Rough figures, taken from calculations and perturbed at random

Task: estimate the approximate HSE06 result for Ca on Al's site next to Ge on Al's site in wurtzite AlN (P63mc).
Answer: ε(+2/+1) above the valence band maximum 0.07 eV